# Neural-network predictions for materials that may not exist (not simulated directly)

Formula & Symmetry & Theory & Remark & Result \\
\hline
La$_{11}$Ru$_2$Ag$_8$ intermetallic & I4/mmm & ML-r2SCAN & - & estimated bandgap energy 0.00 eV \\
amorphous Si36Al23B22Ca19 oxynitride with 95% N & - & ML-r2SCAN+rVV10 & a learned potential made the glass & Young's modulus 174 GPa \\